ML-HSE06 hybrid DFT gives a (100)-oriented surface of orthorhombic SbCrO₃ (Pnma) (from the bulk band edges) an ionization energy of 5.72 eV. ML-HSE06 hybrid DFT predicts that the (100) surface of LiAl(NH2)4 (P21/c) (from the bulk band edges) has an ionization energy of 5.39 eV.